Predictions of a model fitted to DFT for real and hypothetical materials:

compound, space group, case, theory, surface formation energy [J/m²]
Ra2S, #164, (0001) face, ML-r2SCAN+D4, 0.31
ordered CsI0.75Br0.25, #65, (010) face, ML-r2SCAN, 0.10
NaFePO4, Pna21, (001) surface, ML-r2SCAN, 0.59
VAs, P-6m2, (10-11) surface, ML-r2SCAN+rVV10, 2.04
BaSr2F7, C2/m, (131) surface, ML-r2SCAN, 0.42
Fr4LiMgFe2(SiN)12, #166, (0001) face, ML-r2SCAN, 0.16
CoGaVO4, #74, (0001) face, ML-r2SCAN+U+rVV10, 1.83
La6Zn2Ga, #69, (001) face, ML-r2SCAN, 0.85
SnGe2O6, #12, (20-1) face, ML-r2SCAN, 1.14
Si7Au8, #71, (001) face, ML-r2SCAN, 0.78
Ca3SiS5, Pnma, (201) surface, ML-r2SCAN, 0.60
Lu2Hf3Zr6Ga3Pt9, #15, (010) face, ML-r2SCAN, 1.91
Cs3InP2, #15, (010) face, ML-r2SCAN, 0.17
Ba4U2Nb2Ni2O17, #225, (210) face, ML-r2SCAN, 1.13
Zr2RhAl2, #139, (103) face, ML-r2SCAN, 1.72
Mn5Co24, #217, (100) face, ML-r2SCAN, 2.34
CaTe2, #58, (111) face, ML-r2SCAN, 0.35
Mg4Au2Ga, #166, (10-11) face, ML-r2SCAN, 0.85
KCeNbO5, #15, (001) face, ML-r2SCAN, 0.60
CsYSe4, P4/nbm, (100) surface, ML-r2SCAN+rVV10, 0.52
LiHg2AlTe4, #152, (0001) face, ML-r2SCAN, 0.17
ZrMnO4, C2/m, (001) surface, ML-r2SCAN, 0.90
CuCoGe3, #107, (001) face, ML-r2SCAN+rVV10, 1.25
AlO2H, #63, (010) face, ML-r2SCAN+U, 0.43